## GaRuY$_4$ (C2/c, no. 15)
ML-r2SCAN results
R(633 nm): 50.4 %

## Ga$_3$AgPt (C2/m, no. 12)
ML-r2SCAN results
R(633 nm): 65.2 %

## Y$_8$P$_3$NS$_3$ (R$\bar{3}$m, no. 166)
ML-r2SCAN results
R(633 nm): 24.6 %

## NiGaIrMn (F$\bar{4}$3m, no. 216)
ML-r2SCAN results
R(633 nm): 52.3 %

## GaZnGd (P6$_3$/mmc, no. 194)
ML-r2SCAN results
R(633 nm): 51.4 %

## CuCo$_2$ (P2/m, no. 10)
ML-r2SCAN results
R(633 nm): 65.1 %

## Cu$_9$Sc$_2$Y (R$\bar{3}$m, no. 166)
ML-r2SCAN results
R(633 nm): 65.0 %

## Ir$_4$AuSi$_3$ (P4/mmm, no. 123)
ML-r2SCAN results
R(633 nm): 50.0 %

## AlZn10GaAg2 (P-6m2)
ML-r2SCAN results
R(633 nm): 80.2 %

## AuPd$_5$Si (P4/mmm, no. 123)
ML-r2SCAN results
R(633 nm): 58.9 %

## AuCu$_3$Ca (Imma, no. 74)
ML-r2SCAN results
R(633 nm): 63.5 %

## Ag$_2$NiLa$_5$ (Pbam, no. 55)
ML-r2SCAN results
R(633 nm): 62.6 %

## CuCr (Pnma, no. 62)
ML-r2SCAN results
R(633 nm): 55.4 %

## ReMn3C (Pm-3m)
ML-r2SCAN results
R(633 nm): 60.2 %

## In$_{11}$Pd$_6$La$_5$ (Cmmm, no. 65)
ML-r2SCAN results
R(633 nm): 59.1 %

## Sn$_{15}$Ga$_4$Cr$_3$P$_2$ (Pmmm, no. 47)
ML-r2SCAN results
R(633 nm): 67.6 %

## Li$_2$Sr (I4$_1$/amd, no. 141)
ML-r2SCAN results
R(633 nm): 84.3 %

## Ti$_6$C$_4$Bi (Cmcm, no. 63)
ML-r2SCAN results
R(633 nm): 46.6 %

## Zn$_3$InNi$_2$ (P4/mmm, no. 123)
ML-r2SCAN results
R(633 nm): 59.5 %

## Pt$_2$Mg$_2$Y (I4/mmm, no. 139)
ML-r2SCAN results
R(633 nm): 60.0 %

## Ga$_3$Mg (Pmm2, no. 25)
ML-r2SCAN results
R(633 nm): 89.1 %

## AlHo$_4$O$_2$ (Cmcm, no. 63)
ML-r2SCAN results
R(633 nm): 48.0 %

## Pd$_2$ScGa$_2$ (R3m, no. 160)
ML-r2SCAN results
R(633 nm): 53.6 %

## Ga$_5$NiLu$_3$ (Cmmm, no. 65)
ML-r2SCAN results
R(633 nm): 55.4 %

## Co$_4$TlZrK$_7$P$_5$ (P$\bar{3}$m1, no. 164)
ML-r2SCAN results
R(633 nm): 35.2 %

## Fe$_8$SiGe$_2$Pd$_5$ (I$\bar{4}$m2, no. 119)
ML-r2SCAN results
R(633 nm): 58.7 %

## Be$_5$CdZn$_6$ (Cmmm, no. 65)
ML-r2SCAN results
R(633 nm): 72.2 %

## In$_{12}$ScBa$_3$ (P4/mmm, no. 123)
ML-r2SCAN results
R(633 nm): 75.2 %

## CuYCaSi$_3$ (Fmmm, no. 69)
ML-r2SCAN results
R(633 nm): 45.6 %

## PtHf2Ca3 (P4/mmm)
ML-r2SCAN results
R(633 nm): 60.7 %

## PdGe (P4/mmm, no. 123)
ML-r2SCAN results
R(633 nm): 65.0 %

## SnAgMn$_2$ (P4/mmm, no. 123)
ML-r2SCAN results
R(633 nm): 55.0 %